| Compound | Space group | System | Theory | Remark | Result |
|---|---|---|---|---|---|
| Zn4Se3S | P-43m | Co on Se's site, in the growth that favours it most | ML-r2SCAN with HSE06 band edges | further charges may be stable | defect formation energy with E<sub>F</sub> halfway between the VBM and CBM 2.3 eV |
| rhombohedral CdGaPS | R3m, #160 | C<sub>P</sub> | an ML model of the study of a defect (r2SCAN, against HSE06's band edges, with one trapped carrier's self-interaction removed) | further charges may be stable | formation energy of the defect with the Fermi level at mid-gap, under growth conditions that favour it 2.0 eV |
| monoclinic In<sub>2</sub>Ta<sub>3</sub>Cl<sub>9</sub> | C2/m, #12 | H<sub>i</sub>, at the defect's most favorable μ limit | ML-r2SCAN+rVV10 with HSE06 band edges | further charges may be stable | defect formation energy with E<sub>F</sub> halfway between the VBM and CBM 1.2 eV |
| orthorhombic HfSn<sub>2</sub>O<sub>6</sub> | Pmn2<sub>1</sub>, #31 | Cl<sub>O</sub>, at the defect's most favorable μ limit | ML-r2SCAN with HSE06 band edges | further charges may be stable | defect formation energy with E<sub>F</sub> halfway between the VBM and CBM 1.3 eV |
| HgRaO2 | P3m1 | interstitial Hg, in the growth that favours it most | ML-r2SCAN with HSE06 band edges | further charges may be stable | defect formation energy with E<sub>F</sub> halfway between the VBM and CBM 1.5 eV |
| SiPN3 | Cc | Mn on Si's site | an ML model of the study of a defect (r2SCAN, against HSE06's band edges, with one trapped carrier's self-interaction removed) | further charges may be stable | formation energy of the defect with the Fermi level at mid-gap, under growth conditions that favour it 1.6 eV |
| CuBC4N4 | P-43m | interstitial Al | an ML model of the study of a defect (r2SCAN, against HSE06's band edges) | further charges may be stable | formation energy of the defect with the Fermi level at mid-gap, under growth conditions that favour it 5.6 eV |
| orthorhombic InAl<sub>4</sub>Sb<sub>5</sub> | Imm2, #44 | N<sub>Sb</sub>, at the defect's most favorable μ limit | ML-r2SCAN+rVV10 with HSE06 band edges | further charges may be stable | defect formation energy with E<sub>F</sub> halfway between the VBM and CBM 2.5 eV |
| InGaTe3 | Cmc21 | In on Ga's site, in the growth that favours it most | ML-r2SCAN+rVV10 with HSE06 band edges | further charges may be stable | defect formation energy with E<sub>F</sub> halfway between the VBM and CBM 0.1 eV |
| monoclinic MgSiO<sub>3</sub> | P2<sub>1</sub>/c, #14 | H<sub>i</sub> | an ML model of the study of a defect (r2SCAN, against HSE06's band edges) | further charges may be stable | formation energy of the defect with the Fermi level at mid-gap, under growth conditions that favour it 1.3 eV |
| tetragonal MgBe<sub>3</sub>Se<sub>4</sub> | I-42m, #121 | V<sub>Mg</sub>, at the defect's most favorable μ limit | ML-r2SCAN+rVV10 with HSE06 band edges | further charges may be stable | defect formation energy with E<sub>F</sub> halfway between the VBM and CBM 0.7 eV |
| hexagonal WSe<sub>2</sub> | P6<sub>3</sub>/mmc, #194 | H<sub>i</sub> | an ML model of the study of a defect (r2SCAN+rVV10, against HSE06's band edges) | further charges may be stable | formation energy of the defect with the Fermi level at mid-gap, under growth conditions that favour it 1.7 eV |
| monoclinic GaAl<sub>3</sub>O<sub>6</sub> | Cm, #8 | H<sub>i</sub> | an ML model of the study of a defect (r2SCAN, against HSE06's band edges) | further charges may be stable | formation energy of the defect with the Fermi level at mid-gap, under growth conditions that favour it 0.8 eV |
| tetragonal Ag<sub>6</sub>GeO<sub>4</sub>(SO<sub>4</sub>) | I4<sub>1</sub>/amd, #141 | Co<sub>Ge</sub> | an ML model of the study of a defect (r2SCAN, against HSE06's band edges) | further charges may be stable | formation energy of the defect with the Fermi level at mid-gap, under growth conditions that favour it 1.3 eV |
| Al5C3N | P63/mmc | interstitial H | an ML model of the study of a defect (r2SCAN, against HSE06's band edges) | further charges may be stable | formation energy of the defect with the Fermi level at mid-gap, under growth conditions that favour it 1.2 eV |
| vacancy-ordered double perovskite Cs<sub>2</sub>HfCl<sub>6</sub> | - | S<sub>Cl</sub> | an ML model of the study of a defect (r2SCAN+rVV10, against HSE06's band edges) | further charges may be stable | formation energy of the defect with the Fermi level at mid-gap, under growth conditions that favour it 1.4 eV |